CsRbCl2 possesses an ML-estimated C_44 of 5.7 GPa.
The room-temperature ML-estimated C44 of TiMo0.4925B1.4775 comes to 194 gigapascals.